A fitted model's guesses for known or invented materials (not simulated directly)

According to ML-PBEsol+SOC, Ti2BiMo (P2/m) has a resistivity ρ at 300 K of 49 uOhm cm.